Machine-learning estimates, not calculations

According to estimated HSE06, a complex of substitutional fluorine on the oxygen site and substitutional lanthanum on the hafnium site in monoclinic hafnium dioxide in P2_1/c (remark: shallow levels aren't counted) has a (0/+) donor level above the valence band of 0.51 eV.